Approximate values from a learned model for real and hypothetical materials (not first-principles results):

ML-r2SCAN+rVV10 with HSE06 band edges run on trigonal BaMg₂Bi₂(0001) with an orthorhombic BaSiO₃(001) overlayer finished: valence offset (film less substrate) = -4.6 eV
ML-r2SCAN+rVV10 with HSE06 band edges run on hexagonal AgCoO₂(101̄0) with an orthorhombic Ba₂In₂O₅(100) overlayer finished: valence offset (film less substrate) = 1.0 eV
ML-r2SCAN+rVV10 with HSE06 band edges run on cubic CaTe(100) with a rhombohedral RbSmO₂(0001) overlayer (remark: 4f levels left out) finished: valence offset (film less substrate) = 1.4 eV
ML-r2SCAN+rVV10 with HSE06 band edges run on trigonal Se(101̄0) with a hexagonal MoTe₂(0001) overlayer finished: valence offset (film less substrate) = 0.2 eV
ML-r2SCAN+rVV10 with HSE06 band edges run on monoclinic HfSe₃(001) with a cubic CuBr(110) overlayer finished: valence offset (film less substrate) = 0.0 eV
ML-r2SCAN+rVV10 with HSE06 band edges run on tetragonal Ba₂HfS₄(110) with a hexagonal CdSe(0001)A overlayer finished: valence offset (film less substrate) = 0.4 eV
ML-r2SCAN+rVV10 with HSE06 band edges run on rhombohedral Ag₃AsSe₃(112̄0) with a tetragonal PrOI(001) overlayer (remark: 4f levels left out) finished: valence offset (film less substrate) = -2.2 eV
ML-r2SCAN+rVV10 with HSE06 band edges run on Fm-3m NaBr(100) on P21 HfZrO4(10-2) [ferroelectric hafnia (210)] finished: valence offset (film less substrate) = 0.3 eV
ML-r2SCAN+rVV10 with HSE06 band edges run on cubic MgS(100) with a cubic C(100) overlayer finished: valence offset (film less substrate) = 1.4 eV
ML-r2SCAN+rVV10 with HSE06 band edges run on cubic MgAl₂O₄(100) with a tetragonal Na₄OI₂(001) overlayer, lattice match 2 finished: valence offset (film less substrate) = 3.2 eV
ML-r2SCAN+rVV10 with HSE06 band edges run on Pmc21 InGaN2(100) [wurtzite (11-20)] on Fm-3m Mg2Si(111) finished: valence offset (film less substrate) = -1.2 eV
ML-r2SCAN+rVV10 with HSE06 band edges run on rhombohedral Al₂O₃(011̄2) with an orthorhombic BaCu₂S₂(001) overlayer, lattice match 3 finished: valence offset (film less substrate) = 3.5 eV
ML-r2SCAN+rVV10 with HSE06 band edges run on hexagonal CrSi₂(101̄0) with a cubic Sc₄C₃(100) overlayer finished: valence offset (film less substrate) = 0.4 eV
ML-r2SCAN+rVV10 with HSE06 band edges run on cubic NiO(100) with a cubic MgS(100) overlayer finished: valence offset (film less substrate) = 0.0 eV
ML-r2SCAN+rVV10 with HSE06 band edges run on monoclinic ZrSe₃(001) with a tetragonal BPO₄(100) overlayer finished: valence offset (film less substrate) = -6.0 eV
ML-r2SCAN+rVV10 with HSE06 band edges run on orthorhombic Ca₂Si(011) with a cubic CaF₂(110) overlayer, lattice match 2 finished: valence offset (film less substrate) = -7.2 eV
ML-r2SCAN+rVV10 with HSE06 band edges run on cubic Co₃O₄(110) with a cubic CsH(111) overlayer finished: valence offset (film less substrate) = 1.5 eV
ML-r2SCAN+rVV10 with HSE06 band edges run on Pnma LaFeO3(110) on P63mc ZnS(0001)A [4H polytype] finished: valence offset (film less substrate) = -0.4 eV
ML-r2SCAN+rVV10 with HSE06 band edges run on cubic HgF₂(110) with a cubic K₃OI(100) overlayer finished: valence offset (film less substrate) = 2.0 eV
ML-r2SCAN+rVV10 with HSE06 band edges run on cubic BP(110) with a tetragonal SrZnF₄(001) overlayer finished: valence offset (film less substrate) = -5.0 eV
ML-r2SCAN+rVV10 with HSE06 band edges run on cubic GaAs(110) with a rhombohedral RbErS₂(101̄4) overlayer (remark: 4f levels left out) finished: valence offset (film less substrate) = -1.2 eV
ML-r2SCAN+rVV10 with HSE06 band edges run on hexagonal ZnS(0001)A [4H polytype] with a monoclinic LuNbO₄(110) overlayer finished: valence offset (film less substrate) = -1.1 eV
ML-r2SCAN+rVV10 with HSE06 band edges run on tetragonal ZnGa₂Se₄(001) with an orthorhombic SiS₂(010) overlayer finished: valence offset (film less substrate) = -1.9 eV
ML-r2SCAN+rVV10 with HSE06 band edges run on cubic BaSnO₃(100) with a rhombohedral InF₃(0001) overlayer finished: valence offset (film less substrate) = -3.4 eV